{"formula": "PdAl3Re4", "sg": "No. 42", "case": "(131) surface plane", "xc": "ML-DFT (r2SCAN)", "work function [eV]": 4.77}
{"formula": "MgPd8Sn2", "sg": "No. 71", "case": "(010) surface plane", "xc": "ML-r²SCAN+rVV10", "work function [eV]": 4.70}
{"formula": "HfMg2BAs2Ru5", "sg": "No. 62", "case": "(101) surface plane", "xc": "ML-DFT (r2SCAN)", "work function [eV]": 4.13}
{"formula": "NbBeSi", "sg": "Fdd2", "case": "(310) surface", "xc": "ML-DFT (PBEsol)", "work function [eV]": 4.40}
{"formula": "CaLa4Ir2", "sg": "Ima2", "case": "(310) surface", "xc": "ML-DFT (r2SCAN)", "work function [eV]": 2.63}
{"formula": "ScMn2C2", "sg": "Pc", "case": "(210) surface", "xc": "ML-DFT (r2SCAN)", "work function [eV]": 3.77}
{"formula": "Y3Ni2", "sg": "No. 12", "case": "(001) surface plane", "xc": "ML-DFT (r2SCAN)", "work function [eV]": 2.94}
{"formula": "Ca4Cu2SnAs5", "sg": "C2/m", "case": "(001) surface", "xc": "ML-DFT (r2SCAN)", "work function [eV]": 4.05}